* crystalline W3Ir on amorphous HfO2 with 2 O/nm² between them: ML-DFT-r2SCAN (remark: a learned potential made the glass) unrelaxed work of separation 3.08 J/m²
* largely disordered PtSc electrode on a-ZrO2, interfacial oxygen 7 nm⁻²: ML-DFT-r2SCAN (remark: a learned potential made the glass) unrelaxed work of separation 4.11 J/m²
* TcCu electrode on a-ZrO2: ML-DFT-r2SCAN (remark: a learned potential made the glass) unrelaxed work of separation 1.64 J/m²
* Os3In on amorphous ZrO2: ML-DFT-r2SCAN (remark: a learned potential made the glass) unrelaxed work of separation 0.83 J/m²
* Sc on amorphous SiO2: ML-DFT-r2SCAN (remark: a learned potential made the glass) unrelaxed work of separation 4.06 J/m²
* Cd on amorphous ZrO2 with 2 O/nm² between them: ML-DFT-r2SCAN (remark: a learned potential made the glass) unrelaxed work of separation 2.01 J/m²
* crystalline V3Nb on amorphous HfO2: ML-DFT-r2SCAN (remark: a learned potential made the glass) unrelaxed work of separation 3.63 J/m²
* MoSc electrode on a-Al2O3, interfacial oxygen 4.5 nm⁻²: ML-DFT-r2SCAN (remark: a learned potential made the glass) unrelaxed work of separation 3.20 J/m²
* crystalline TiN on amorphous HfSiO4: ML-DFT-r2SCAN (remark: a learned potential made the glass) unrelaxed work of separation 1.07 J/m²
* YAu on amorphous HfO2: ML-DFT-r2SCAN (remark: a learned potential made the glass) unrelaxed work of separation 3.00 J/m²
* RuTa electrode on a-ZrO2: ML-DFT-r2SCAN (remark: a learned potential made the glass) unrelaxed work of separation 3.29 J/m²
* NbTi electrode on a-SiO2: ML-DFT-r2SCAN (remark: a learned potential made the glass) unrelaxed work of separation 3.03 J/m²
* crystalline TaC on amorphous Al2O3: ML-DFT-r2SCAN (remark: a learned potential made the glass) unrelaxed work of separation 1.45 J/m²
* In3Cr on amorphous Al2O3: ML-DFT-r2SCAN (remark: a learned potential made the glass) unrelaxed work of separation 0.49 J/m²
* largely disordered Tl electrode on a-Al2O3: ML-DFT-r2SCAN (remark: a learned potential made the glass) unrelaxed work of separation 0.32 J/m²
* Ca3Ti electrode on a-ZrO2: ML-DFT-r2SCAN (remark: a learned potential made the glass) unrelaxed work of separation 3.68 J/m²